# Surrogate-model predictions for possibly hypothetical materials

Calculations on NbV6Os (Amm2) with ML-DFT (r2SCAN) yield an average elastic wave velocity vm of 2.9 km/s. With ML-r2SCAN+rVV10, we obtain for BaMg2As2 (P-3m1) an average elastic wave velocity vm of 3.3 km/s. Calculations on Y3Ru2Al (P4/mmm) with ML-DFT (r2SCAN) yield an average elastic wave velocity vm of 2.9 km/s. With ML-DFT (r2SCAN), we obtain for FePt8 (I4/mmm) an average elastic wave velocity vm of 2.4 km/s. With ML-DFT (r2SCAN), we obtain for Hf3TeO8 (P-3c1) an average elastic wave velocity vm of 3.0 km/s. Calculations on Sr2BeSb2 (I-42d) with ML-r2SCAN+rVV10 yield an average elastic wave velocity vm of 2.6 km/s. Calculations on ScAuZn4 (P-6m2) with ML-DFT (r2SCAN) yield an average elastic wave velocity vm of 2.6 km/s. Calculations on CrRuSbO6 (P4_2nm) with ML-r2SCAN+U yield an average elastic wave velocity vm of 4.7 km/s. Calculations on NbVW4 (C2/m) with ML-DFT (r2SCAN) yield an average elastic wave velocity vm of 3.0 km/s. Calculations on TiIr3Zn2 (P4/mmm) with ML-DFT (r2SCAN) yield an average elastic wave velocity vm of 2.9 km/s. With ML-DFT (r2SCAN), we obtain for Ca4AgZn3 (Pmm2) an average elastic wave velocity vm of 2.3 km/s. Calculations on LuSeO4Cl (P-1) with ML-DFT (r2SCAN) yield an average elastic wave velocity vm of 2.5 km/s. With ML-DFT (r2SCAN), we obtain for MgTi8Sc2 (C2/m) an average elastic wave velocity vm of 3.5 km/s. Calculations on Nb3GeN (Cmcm) with ML-DFT (r2SCAN) yield an average elastic wave velocity vm of 3.9 km/s. Calculations on Ta7Co2Si35Mo28Pt3 (P-1) with ML-DFT (r2SCAN) yield an average elastic wave velocity vm of 4.2 km/s. With ML-DFT (r2SCAN), we obtain for Sc3MgNi4 (R-3m) an average elastic wave velocity vm of 3.3 km/s. Calculations on Mn3Si2S6 (P-31c) with ML-DFT (r2SCAN) yield an average elastic wave velocity vm of 3.5 km/s. Calculations on CuZn2GaSe4 (R3m) with ML-DFT (r2SCAN) yield an average elastic wave velocity vm of 2.3 km/s. Calculations on Ra2AsO4 (I4/mmm) with ML-r2SCAN+rVV10 yield an average elastic wave velocity vm of 2.5 km/s. With ML-DFT (r2SCAN), we obtain for SrPt2SnSi (P4/nmm) an average elastic wave velocity vm of 2.1 km/s. Calculations on NdGa2 (Fd-3m) with ML-DFT (r2SCAN) yield an average elastic wave velocity vm of 2.9 km/s. With ML-DFT (r2SCAN), we obtain for SrCd2Bi2 (I4/mmm) an average elastic wave velocity vm of 1.19 km/s. Calculations on FePtAg (Cmcm) with ML-DFT (r2SCAN) yield an average elastic wave velocity vm of 2.2 km/s. With ML-DFT (r2SCAN), we obtain for YSc3Al8 (R3m) an average elastic wave velocity vm of 5.3 km/s. With ML-DFT (r2SCAN), we obtain for MnV8Mo2W (Aem2) an average elastic wave velocity vm of 3.3 km/s. With ML-DFT (r2SCAN), we obtain for Y2Ta6Ga3Cu4SiW2 (Cmmm) an average elastic wave velocity vm of 2.9 km/s. Calculations on BiAuB4Se8 (R3m) with ML-r2SCAN+rVV10 yield an average elastic wave velocity vm of 2.2 km/s. Calculations on RhCu9Al8 (Pbam) with ML-DFT (r2SCAN) yield an average elastic wave velocity vm of 3.5 km/s. Calculations on Pb3Bi2Te6 (P3112) with ML-r2SCAN+rVV10 yield an average elastic wave velocity vm of 1.8 km/s. Calculations on Si6Ge4Te2Se3S15 (P-1) with ML-r2SCAN+rVV10 yield an average elastic wave velocity vm of 2.0 km/s. With ML-DFT (r2SCAN), we obtain for MgZrCuZn (F-43m) an average elastic wave velocity vm of 3.3 km/s. With ML-DFT (r2SCAN), we obtain for Ca2Bi2O5 (Pnma) an average elastic wave velocity vm of 2.3 km/s.